Estimates, from a fitted model

For each compound: ML-estimated band-gap energy [eV]; ML-estimated volume modulus [GPa]; ML-estimated Debye characteristic temperature [kelvin]; ML-estimated melting temperature T_m [kelvin]; ML-estimated modulus of elasticity [gigapascals]
HNSe, 2.47 11.8 195 369 16.0
AgLa2NbO6, 3.09 116 326 1821 119
KLaO12Pt3Se2, 2.36 67 269 1207 74
CrS4Se, 1.19 21.5 239 735 38.3
Ba3Ir2O7, 0.21 122 300 1730 117
AgBiBr6Rb2 (Fm-3m, no. 225), 2.09 23.5 138 790 21.7
LaOSSeY, 2.66 80 280 1894 100
Zn0.2Pd0.8S2, 1.22 56 289 1024 71